the monoclinic Fe<sub>5</sub>Zr<sub>7</sub> (001) surface (C2/m) was studied in ML-r²SCAN, where its surface energy equals 1.8 J/m². Within ML-r²SCAN, crystalline Zr3MoC4 on amorphous Al2O3 (remark: a learned potential made the glass; this method failed a lab check) is found to have an effective work function of 3.9 eV. Within ML-r²SCAN, Ta<sub>3</sub>Zr on HfSiO<sub>4</sub> (remark: a learned potential made the glass) is found to have a unrelaxed work of separation of 2.4 J/m². Within ML-r2SCAN+rVV10, InGaO<sub>3</sub>(10-12)/Ba<sub>3</sub>V<sub>2</sub>O<sub>8</sub>(01-12) (remark: this method failed a lab check) is found to have a work of separation of 1.3 J/m². The Ge–Sb antisite pair in rhombohedral GeSbSe<sub>3</sub> (R-3) (charge: 0) was studied in ML-r2SCAN+rVV10, where its energy to exchange two nearby atoms equals 1.1 eV. rhombohedral Ir<sub>8</sub>O<sub>13</sub> (R-3) was studied in ML-r2SCAN+U, with HSE06's ε∞, where its static dielectric constant equals 13. Within ML-r²SCAN, tetragonal UPuO<sub>6</sub> (I4/m) is found to have a predicted band gap of 1.0 eV. the monoclinic MnTa<sub>3</sub>Te<sub>8</sub> (111) surface (Pm) was studied in ML-r²SCAN, where its work function equals 4.9 eV. Within ML-r2SCAN+rVV10 with HSE06 band edges, Ni<sub>3</sub>Se<sub>2</sub>(01-12) on a Ca<sub>3</sub>BiN(100) substrate (remark: this method failed a lab check) is found to have an electron barrier of 1.1 eV. Within ML-r²SCAN, Zn7Ag20Rh7 (Cmce) is found to have a shear modulus of 39 GPa. Within ML-r2SCAN+U+rVV10, triclinic Fe(CO<sub>3</sub>)(GeO<sub>4</sub>) (P-1) is found to have a shear modulus of 19 GPa. Sb<sub>0.34</sub>Se<sub>0.66</sub> glass was studied in an ML model of a learned potential, where its density equals 5.2 g/cm³. the hexagonal Sr<sub>3</sub>CaY<sub>3</sub>Zr<sub>6</sub>Si<sub>8</sub>Sn<sub>18</sub> (10-13) surface (P6/mmm) was studied in ML-r²SCAN, where its surface energy equals 0.9 J/m². the monoclinic (NH<sub>4</sub>)<sub>2</sub>S<sub>2</sub>O<sub>8</sub> (210) surface (P2<sub>1</sub>/c) was studied in ML-r2SCAN+rVV10, where its surface energy equals 0.3 J/m². Within ML-r2SCAN+rVV10 with HSE06 band edges, the Cu<sub>3</sub>Au(111)–monolayer WSi<sub>2</sub>N<sub>4</sub> interface (remark: this method failed a lab check) is found to have an electron barrier of 1.4 eV. Within ML-r2SCAN with HSE06's shift, Ga<sub>0.52</sub>Ag<sub>0.14</sub>As<sub>0.27</sub>Sb<sub>0.07</sub> glass (remark: a learned potential made the glass; this method failed a lab check) is found to have a predicted Tauc gap of 0.6 eV.